Predictions of a model fitted to DFT for possibly hypothetical materials (not calculations)

IrLaZn₂ (space group Cmcm) was studied in ML-DFT-r2SCAN, where its shear modulus μ equals 25.8 GPa.
Within ML-r2SCAN+rVV10 with HSE06 band edges, I4/mmm Na4OI2(001) on P63/mmc WSe2(0001) is found to have a valence-band offset (film minus the substrate) of -0.49 eV.
Within ML-DFT-r2SCAN, ScPdAl2 (space group Cmcm) is found to have an estimated band gap of 0.00 eV.
melt-quenched amorphous Ge₄₃As₂₁Sb₇Se₂₂Te₇ was studied in ML-r2SCAN+D3 (remark: a learned potential made the glass), where its estimated bandgap without tail states equals 1.19 eV.
melt-quenched amorphous 71TiO₂–18.7Ta₂O₅–10.3Bi₂O₃ (mol%) was studied in ML-r2SCAN+rVV10 (remark: a learned potential made the glass), where its per-atom formation energy equals -2.96 eV/atom.
K2HoF5 (space group Pnma) was studied in ML-r2SCAN0, where its ε_s equals 6.6.
Within ML-DFT-HSE06, Al₁₃AsAu₂O₁₀Ra₅ (space group Imma) is found to have an estimated band gap of 0.09 eV.
an Ag₈Ba₃Sb₈Sr₃(101̄0) slab (space group P6₃/mmc) was studied in ML-DFT-r2SCAN, where its work function Φ equals 3.70 eV.
Within ML-r2SCAN on a learned potential's paths, Znᵢ migration in HfO₄Zn₂ (space group P4₃22) (ion charge: 2, path: the easiest) is found to have an E_mig of 0.27 eV.
an YIr₂(110) [Fd3̄m]/SiGe(110) [F4̄3m] junction was studied in ML-r2SCAN+rVV10 (remark: this method failed a lab check), where its separation work equals 3.79 J/m^2.
Within ML-DFT-r2SCAN, Cd₂InPt₃ (space group Cmmm) is found to have a bulk modulus of 161 GPa.
Within ML-r2SCAN+rVV10, melt-quenched amorphous 41.8Ta₂O₅–32.6GeO₂–25.5ZrO₂ (mol%) (remark: a learned potential made the glass) is found to have a per-atom formation energy of -2.85 eV/atom.
Within ML-DFT-r2SCAN, CaSi on AlN(0001) is found to have a specific interface energy γ_i of 1.66 J/m^2.
Pt2InSr3 (space group P-3m1) was studied in ML-r2SCAN+rVV10, where its E_f equals -0.72 eV/atom.
Within ML-r2SCAN with HSE06's shift, melt-quenched amorphous Ge₃₉As₂₁S₂₄Te₁₆ (remark: a learned potential made the glass; this method failed a lab check) is found to have an estimated Tauc-plot optical bandgap of 0.68 eV.
ordered Ba₀.₇₅Ca₀.₂₅S (space group Cmmm) was studied in ML-r2SCAN+rVV10, where its average electron effective mass equals 0.46 mₑ.
AlAuLa (space group Imm2) was studied in ML-DFT-r2SCAN, where its estimated band gap equals 0.00 eV.
melt-quenched amorphous Ga₁₈As₂Te₆₇Se₁₃ was studied in an ML model of a learned potential, where its specific mass equals 5.37 g/cm^3.
Within ML-DFT-r2SCAN, V2InNpO6 (space group R-3) is found to have a hole eff. mass of 6.9 mₑ.
an As₆CsMg₈Rb(101) slab (space group P4/mmm) was studied in ML-r2SCAN+rVV10, where its surface energy per unit area equals 0.58 J/m^2.
Within ML-r2SCAN with HSE06's shift, melt-quenched amorphous Zr₀.₃₉La₀.₃₅Hf₀.₂₆O₁.₁₁₁N₀.₄₇₆ (remark: a learned potential made the glass; this method failed a lab check) is found to have an estimated Tauc-plot optical bandgap of 3.44 eV.
The neutral Al vacancy in Al₂Se₅Sr₂ (space group C2/c) (Al-rich) was studied in ML-r2SCAN+rVV10, where its defect formation enthalpy ΔH_f equals 4.31 eV.
H in an interstitial position in CaHfO₃ (space group Pnma) was studied in an ML model of the study of a defect (r2SCAN, against HSE06's band edges) (remark: further charges may be stable), where its formation energy of the defect with the Fermi level at mid-gap, under growth conditions that favour it equals 1.12 eV.
Within ML-r2SCAN+rVV10, Li₂N₇P (space group R3̄m) is found to have an E_f of -0.21 eV/atom.